compound; space group; system; theory; remark; result
C17H15N2O3P; P-1; (110) surface; ML-r2SCAN+rVV10; -; ionization energy 5.68 eV
Mg3AuAl3Si2; P-62m; -; ML-DFT-r2SCAN; -; ωp 3.75 eV
body-centered cubic Mo; -; dilute Mn impurity; ML-DFT-r2SCAN; -; solution energy referenced to the solute's elemental chemical potential 0.24 eV
1L-ZrNCl/CuZn(110) interface; -; -; ML-r2SCAN+rVV10 with HSE06 band edges; this method failed a lab check; Ec − EF at the interface 0.26 eV